Values estimated by a neural network for possibly hypothetical materials (not simulated directly):

[ML-DFT-r2SCAN] amorphous Si59Sc32Al9 oxynitride with 16% N (remark: a learned potential made the glass): predicted bandgap with tail states = 3.46 eV
[ML-DFT-r2SCAN] amorphous Ta43Si29Sr28 oxide (remark: a learned potential made the glass): predicted bandgap with tail states = 3.97 eV
[ML-DFT-r2SCAN] amorphous tantalum magnesium yttrium scandium oxide (Ta0.44Mg0.26Y0.16Sc0.14O1.81) (remark: a learned potential made the glass): predicted bandgap with tail states = 3.92 eV
[ML-DFT-HSE06] a-Se-As-S-P-Te (26 at.% As, 21 at.% S, 9 at.% P and 7 at.% Te, balance Se) (remark: a learned potential made the glass): predicted Eg excluding tail states = 2.19 eV